Surrogate-model predictions

Compound	Symmetry	System	Method	Remark	Result
HfO2	Pca21	Ta on Hf's site next to interstitial C	ML-estimated hybrid DFT (HSE06)	shallow levels aren't counted	(+/-) CTL above the VBM 3.43 eV
SiO2 (silicon dioxide)	P3_221	oxygen-vacancy-assisted migration of oxygen-site arsenic, α-quartz, q = -1	ML-predicted hybrid DFT (HSE06)	-	migration barrier 4.87 eV
α-aluminium oxide	-	defect pair of beryllium in an interstitial position and a zinc atom occupying an aluminum lattice site (Be_i–Zn_Al)	ML-predicted hybrid DFT (HSE06)	-	pairing energy for Zn_Al⁻ + Be_i⁰ → (Zn_Al–Be_i)⁻ (energy released on pairing) 0.4 eV
3C-silicon carbide	F-43m	defect pair of an oxygen atom occupying a carbon lattice site and a chlorine atom occupying a carbon lattice site (O_C–Cl_C)	ML-hybrid DFT (HSE06)	-	pairing energy for Cl_C⁺ + O_C⁺ → (Cl_C–O_C)²⁺ (energy released on pairing) 0.64 eV
β-gallia	-	defect pair of an yttrium atom occupying a gallium lattice site and a lithium atom occupying a gallium lattice site (Y_Ga–Li_Ga)	ML-estimated hybrid DFT (HSE06)	-	pairing energy for neutral pair from neutral constituents (energy released on pairing) 0.57 eV